Estimates, from a fitted model

Columns: ML-estimated band gap [eV]; ML-estimated high-frequency dielectric constant; ML-estimated thermal conductivity [W/(m K)]; ML-estimated enthalpy of formation from the elements [eV per atom]; ML-estimated volume modulus [GPa]
BaTm2O4 (P6_3, #173), 5.16 3.79 2.13 -3.70 120
La0.92Nd0.08ClO, 5.46 3.94 2.57 -3.56 79
La4Fe(AsSe5)2, 0.88 8.9 0.88 -1.44 55
CsI1.3Br1.7Pb, 2.19 4.53 0.246 -1.27 14
CsAl2Na3O5 (Cmcm, #63), 5.03 2.64 1.75 -2.56 67
LuPS, 1.12 11.7 3.91 -1.66 110
LiBiSO, 1.39 7.7 1.42 -1.23 57
tellurium dibromide (TeBr2), 1.91 6.3 0.97 -0.32 13
Zn0.9Cd0.1WO4, 3.72 4.51 2.61 -2.10 150
K3Nb8.96Ta0.04Te4O32, 3.41 4.50 1.54 -2.38 72
NaK2Li6N3, 1.81 4.12 2.89 -0.30 33
Sr2Pr2HN3, 1.32 7.1 2.16 -1.17 79
Hg3I2O2, 2.21 5.6 0.63 -0.48 34
K0.06Rb0.94CuZrS3, 1.45 6.7 1.07 -1.46 43
CrO, 2.14 6.1 15.2 -1.94 150
Ho2ZrS5, 1.54 8.3 1.54 -2.13 90